| compound | symmetry | case | theory | mean electron mass [m_e] |
|---|---|---|---|---|
| ErInF₆ | No. 225 | - | ML-r2SCAN, without spin-orbit coupling, over all directions | 0.6 |
| RbAgFe2Cl8 | C2/m | - | ML-r2SCAN+U+rVV10 | 30 |
| GaSiAsO₅ | No. 15 | - | ML-DFT-r2SCAN | 1.4 |
| CaMn₂Bi₂ | No. 80 | - | ML-r2SCAN+rVV10 | 0.8 |
| NaNi₂Mo₂O₁₀H₃ | No. 12 | - | ML-r2SCAN+U | 7 |
| K4V3PH11 | P-1 | - | ML-DFT-r2SCAN | 4 |
| PoV₂O₆(SeO₃) | No. 57 | - | ML-DFT-r2SCAN | 2.7 |
| HgSb2O2F8 | P-1 | - | ML-r2SCAN+rVV10 | 0.6 |
| ordered Mg₀.₂₅Zn₀.₅Cd₀.₂₅SiAs₂ | No. 146 | - | ML-HSE06 with spin-orbit coupling where it matters, over all directions | 0.25 |
| CuGaCOCl₄ | No. 2 | - | ML-DFT-r2SCAN | 4 |
| Cr₂(PO₄)I | No. 14 | - | ML-r2SCAN+U | 13 |
| InAgTa₂O₇ | No. 119 | - | ML-DFT-r2SCAN | 0.5 |
| Cs₂ScBi₂Sb₃Te₁₀ | No. 4 | - | ML-r2SCAN+rVV10 | 0.4 |
| scandium(III) chromate | No. 42 | - | ML-r2SCAN+rVV10 | 1.9 |
| (H5O2)2(SO4) | P-421c | - | ML-r2SCAN+rVV10 | 0.5 |
| orthorhombic NH₄MnF₃ | - | - | ML-r2SCAN+U | 0.5 |
| cubic elpasolite Rb₂NaHoF₆ | - | - | ML-DFT-r2SCAN | 0.5 |
| cobalt rhodium oxide | No. 227 | - | ML-r2SCAN+U | 0.7 |
| Ba₄PdSe₃ | No. 221 | - | ML-r2SCAN+rVV10 | 0.5 |
| CdMo₄S₈ | No. 194 | - | ML-r2SCAN+rVV10 | 1.4 |
| CaZnV(P2O7)2 | P1 | - | ML-r2SCAN+U | 18 |
| Cs₃LaAc₂O₆ | No. 12 | - | ML-r2SCAN+rVV10 | 0.5 |
| Sb₂O₂(SO₃) | No. 39 | - | ML-r2SCAN+rVV10 | 1.0 |
| Sr3Ga3BiP2O14 | Pmn21 | - | ML-DFT-r2SCAN | 1.4 |
| Ba₆SeS₅ | No. 12 | - | ML-r2SCAN+rVV10 | 0.4 |
| RbVO₂F₂ | No. 4 | - | ML-DFT-r2SCAN | 4 |
| Mg₂ZrS₂O₂ | No. 6 | - | ML-DFT-r2SCAN | 0.9 |
| Li₃₁MnO₈SeCl₁₅ | No. 8 | - | ML-DFT-r2SCAN | 0.8 |
| magnesium difluoride | No. 162 | - | ML-DFT-r2SCAN | 0.5 |
| CaMgPbW4I6O9 | P21 | - | ML-r2SCAN+rVV10 | 3 |
| C₁₄H₁₂CoN₄O₅ | No. 12 | - | ML-r2SCAN+rVV10 | 7 |
| BaSnTiO5 | P21/c | carriers: electrons | ML-HSE06 with spin-orbit coupling where it matters, over all directions | 0.9 |